Output of a DFT surrogate for possibly hypothetical materials (not first-principles results):

With ML-HSE06 hybrid DFT, we obtain for Cr replacing Zn in ZnGeN2 [Pbcn] (remark: further charges may be stable) a (0/-) charge transition level above the VBM of 3.2 eV. With ML-r2SCAN+rVV10 with HSE06 band edges, we obtain for C on S's site in SrLaPS [R3m] (remark: further charges may be stable) a (0/-) charge transition level above the VBM of 0.6 eV. Calculations on a N antisite on the Dy site in Dy17Se21N3 [P1] with ML-r2SCAN with HSE06 band edges (remark: further charges may be stable; 4f levels left out) yield a (0/-) charge transition level above the VBM of 1.2 eV. Calculations on Pr on Sn's site in K2Au2SnS4 [P-1] with ML-HSE06 hybrid DFT (remark: further charges may be stable; 4f levels left out) yield a (0/-) charge transition level above the VBM of 0.6 eV. Calculations on Se on Ca's site in Ca4As2Se [I-42d] with ML-HSE06 hybrid DFT (remark: further charges may be stable) yield a (0/-) charge transition level above the VBM of 1.1 eV. Calculations on a missing Al atom in C9H11AlO2Se [P-1] with ML-r2SCAN+rVV10 with HSE06 band edges (remark: further charges may be stable) yield a (0/-) charge transition level above the VBM of 2.3 eV. Calculations on Al replacing Si in SnPt2Ti2Si [Pm] with ML-DD-RSH-CAM (remark: further charges may be stable) yield a (0/-) charge transition level above the VBM of 0.0 eV. With ML-r2SCAN with HSE06 band edges, we obtain for Cu replacing Ga in AlGa3N4 [Cm] (remark: further charges may be stable) a (0/-) charge transition level above the VBM of 1.8 eV. Calculations on Co replacing Zr in ZrBaO3 [I4/mcm] with ML-r2SCAN with HSE06 band edges (remark: further charges may be stable) yield a (0/-) charge transition level above the VBM of 1.5 eV. With ML-HSE06 hybrid DFT, we obtain for H replacing S in WS2 [R3m] (remark: further charges may be stable) a (0/-) charge transition level above the VBM of 1.0 eV. With ML-r2SCAN with HSE06 band edges, we obtain for B vacancy in Sr7Zr(BO3)6 [R-3] (remark: further charges may be stable) a (0/-) charge transition level above the VBM of 2.3 eV. With ML-r2SCAN with HSE06 band edges, we obtain for the S self-interstitial in Hf2MnSrS6 [C2/m] (remark: further charges may be stable) a (0/-) charge transition level above the VBM of 1.7 eV. Calculations on F replacing S in ZnCd2CaS4 [Pc] with ML-DD-RSH-CAM (remark: further charges may be stable) yield a (0/-) charge transition level above the VBM of 3.3 eV. With ML-HSE06 hybrid DFT, we obtain for Mg replacing Ga in chalcopyrite-ordered Ga2SbAs (remark: further charges may be stable) a (0/-) charge transition level above the VBM of 0.0 eV. With ML-r2SCAN with HSE06 band edges, we obtain for a missing As atom in SnZnAs2 [I-42d] (remark: further charges may be stable) a (0/-) charge transition level above the VBM of 0.5 eV. With ML-HSE06 hybrid DFT, we obtain for a missing S atom in AlGaSeS [P6_3mc] (remark: further charges may be stable) a (0/-) charge transition level above the VBM of 1.6 eV. With ML-DD-RSH-CAM, we obtain for a K antisite on the Sc site in ScKSe2 [P6_3/mmc] (remark: further charges may be stable) a (0/-) charge transition level above the VBM of 0.4 eV. Calculations on vanadium replacing Si in SiO2 [P3_221] with ML-HSE06 hybrid DFT (remark: further charges may be stable) yield a (0/-) charge transition level above the VBM of 4.9 eV. Calculations on C on As's site in Be2Si2AsP3 [C2] with ML-r2SCAN with HSE06 band edges (remark: further charges may be stable) yield a (0/-) charge transition level above the VBM of 0.1 eV. Calculations on N replacing Te in GaCuTeSe [Cc] with ML-HSE06 hybrid DFT (remark: further charges may be stable) yield a (0/-) charge transition level above the VBM of 0.0 eV. With ML-r2SCAN with HSE06 band edges, we obtain for Al replacing Si in Ca4Si2O7F2 [P2_1/c] (remark: further charges may be stable) a (0/-) charge transition level above the VBM of 1.5 eV. With ML-r2SCAN with HSE06 band edges, we obtain for O replacing As in Ga5As3S3 [Pmm2] (remark: further charges may be stable) a (0/-) charge transition level above the VBM of 1.1 eV. With ML-HSE06 hybrid DFT, we obtain for C replacing S in SnCsS3 [P-1] (remark: further charges may be stable) a (0/-) charge transition level above the VBM of 2.3 eV. With ML-r2SCAN+rVV10 with HSE06 band edges, we obtain for N on Te's site in Cu2V2Te3 [P63/mmc] (remark: further charges may be stable) a (0/-) charge transition level above the VBM of 0.1 eV.